tetragonal Al2Ni (space group I4/mcm, tetragonal), Ni_Al + Al_Ni antisite pair, charge: 0 by ML-DFT-r2SCAN -> energy to exchange two nearby atoms 1.89 eV
tetragonal ScEuGe (space group #139), Eu and Sc on each other's sites, charge: 0 by ML-DFT-r2SCAN -> energy to exchange two nearby atoms 1.48 eV
tetragonal Zr2Si (space group I4/mcm, tetragonal), Si_Zr + Zr_Si antisite pair, charge: 0 by ML-DFT-r2SCAN -> energy to exchange two nearby atoms 4.70 eV
RhAl3 (space group I4/mmm), Al and Rh on each other's sites, charge: 0 by ML-DFT-r2SCAN -> energy to exchange two nearby atoms 1.45 eV